Estimated by a model fitted to DFT

| Compound | Functional | Remark | Work of separation (WoS) [J/m^2] |
|---|---|---|---|
| V(110)/Li3P(10-10) | surrogate r²SCAN+rVV10 | this method failed a lab check: work of separation | 1.43 |
| VTc(100)/ZnCl2(100) | surrogate r²SCAN+rVV10 | this method failed a lab check: work of separation | 1.89 |